Values estimated by a neural network for known or invented materials (not simulated directly):

WB2/Ge(111) metal-semiconductor junction; ML-r2SCAN with HSE06 band edges (remark: this method failed a lab check); barrier height Φ_Bn 0.7 eV
TiIr on α-Ga2O3(11-20); ML-r2SCAN with HSE06 band edges (remark: this method failed a lab check); barrier height Φ_Bn 0.6 eV
La5Si3/AlN(0001) metal-semiconductor junction; ML-r2SCAN with HSE06 band edges (remark: this method failed a lab check); barrier height Φ_Bn 2.1 eV
VIr3 on InGaAs2(001); ML-r2SCAN with HSE06 band edges (remark: this method failed a lab check); barrier height Φ_Bn 0.0 eV